Ag₂BaSnS₄(001) (I222) covered by Pd₇Se₂(101̄) (P2₁/c) / ML-r2SCAN+rVV10 with HSE06 band edges (remark: this method failed a lab check) / electron barrier 0.98 eV
HgI₂(001) (P4₂/nmc)/TiAl₃(001) (I4/mmm) stack / ML-r2SCAN+rVV10 (remark: this method failed a lab check) / work of separation 1.44 J/m²
a-Si₂₀Sb₃₈Se₂₆Te₁₆ / ML-DFT-HSE06 (remark: a learned potential made the glass) / predicted gap without tail states 1.58 eV
C₁₀H₁₄F₃O₈P (space group #14) / ML-DFT-HSE06 / predicted band gap 5.35 eV
Ta₂ZnIn₂GaCo₂ (space group #123) / ML-DFT-r2SCAN / bulk modulus 138 GPa
YCuIn₄ (space group #139) / ML-DFT-r2SCAN / resistivity at 300 K 14.3 μΩ cm
BaSrLa4Y2 (space group R3) / ML-DFT-r2SCAN / plasma frequency 1.73 eV
Tl/Ge(001) Schottky contact / ML-DFT-r2SCAN / interface energy 0.69 J/m²
RhO(OH) (space group #31), at 300 K / ML-DFT-r2SCAN / isotopically pure lattice thermal conductivity 103 W/(m K)
Si₆Sn₅Al (space group #11) / ML-DFT-r2SCAN / shear modulus 33.8 GPa
Fe₃Pd₈ (space group #139) / ML-DFT-r2SCAN / formation energy -0.16 eV/atom
AgI(110) (F4̄3m)/TlInS₂(101̄2) (P6₃/mmc) heterojunction / ML-r2SCAN+rVV10 with HSE06 band edges / valence offset (film less substrate) -0.09 eV